Machine-learning estimates, not calculations

crystal & system & method & remark & (+5/+4) transition level above the valence band [eV] \\
\hline
ferroelectric orthorhombic hafnia & pair made of interstitial chromium and interstitial copper & ML-predicted HSE06 hybrid DFT & shallow levels aren't counted & 1.65 \\